# Machine-learning estimates

BaLaAl3O7 (space group P21) | ML-DFT (r2SCAN) | largest longitudinal g: 63 mV m/N